These calculated values have been blurred a little, so none is exact.

When a substitutional Zn impurity (Ge or Si site) at the Si0.5Ge0.5-on-Si(111) interface (1.95×10¹⁴/cm²) (remark: the alloy is an ordered stand-in) is treated with approximate HSE, the interface segregation energy E_seg with respect to bulk Si is about -0.47 eV.
Approximate HSE segregation energy from bulk InP for Se in place of As or P at the interface of In0.5Al0.5As on InP(001) (1.43×10¹⁴ per cm²): about -0.05 eV.
Note on a substitutional Tl impurity (Ge or Si site) at the Si0.5Ge0.5-on-Si(001) interface (0.84×10¹⁴/cm²) (remark: the alloy is an ordered stand-in): interface segregation energy E_seg with respect to bulk Si with approximate r²SCAN is about -0.16 eV.
For the pair binding energy (energy released on pairing) for O_S[0] + Ti_Mo[-] → (O_S-Ti_Mo)[-] of the Ti–O complex (TiMo–OS) in 2H-moly disulfide, approximate r²SCAN yields about 0.35 eV.
As for diffusion of the Ca_Be-v_Be complex in beryllium monoxide (No. 186, wurtzite, 2- charge state), the activation barrier for 3D migration (upper bound) with approximate r²SCAN comes out at 2.5 eV.
The pair binding energy (energy released on pairing) for neutral pair from neutral constituents that approximate HSE assigns to the O–C complex (O_i–C_Ge) in diamond-cubic germanium (No. 227) is 0.79 eV.
Property: segregation energy relative to the bulk; system: a-Ti0.50Si0.50/Si (contact sample 26, dopant: B_Si, plane 3, site 1, NN: 4 Si); approximate r2SCAN (VASP, relaxed) value: about -0.8 eV.
The approximate r²SCAN data give the 3D migration barrier for Hf migration by the vacancy mechanism in GaP (F-43m, zinc-blende, on Ga's site, paired with a vacancy of Ga, charge -2) as about 2.07 eV.
Evaluating the E_v(In0.0625Al0.875Ga0.0625N) - E_v(AlN) for the In0.0625Al0.875Ga0.0625N/AlN heterojunction on AlN(0001) (remark: this method failed a lab check: barrier for holes) with approximate HSE06 + spin-orbit coupling gives about 0.20 eV.
For the electron Schottky barrier shift Δφ_Bn of Sb for Si in plane 2 (site 4, with 3 Ti and 2 Si as neighbours) at a contact of amorphous Ti0.50Si0.50 on Si, sample 11, approximate r2SCAN (VASP, relaxed) yields 0.0 eV.
The approximate r2SCAN+rVV10 with HSE06 band edges data give the E_v(LaSF) - E_v(ZnTe) for ZnTe(100) [F-43m] covered by LaSF(001) [P4/nmm] as -2.59 eV.
System: Ga for Si in plane 3 (site 1, with 4 Si as neighbours) at a contact of amorphous Ti0.50Si0.50 on Si, sample 17; functional: approximate r2SCAN (VASP, relaxed); segregation energy relative to the bulk: about -0.37 eV.
System: the PtSeS/MoSe2 vdW heterojunction (remark: this method failed a lab check: barrier for holes); functional: approximate r2SCAN+rVV10 with HSE06 band edges; E_v(MoSe2) - E_v(PtSeS): about 1.57 eV.
For the segregation energy relative to the bulk for interstitial In in the amorphous film of an a-Ti0.50Si0.50/Si contact (site 1, 2 Ti and 8 Si neighbors, sample 10), the approximate r2SCAN (VASP, relaxed) value is -0.70 eV.
The short answer is that the approximate r²SCAN metastable charge-state transition level (0/-) referenced to the VBM for the O–Ge complex (O_i–Ge_Y) in C-type yttrium sesquioxide (remark: Ge_Y–O_i(-1) is lower with its parts further apart) is 1.1 eV.
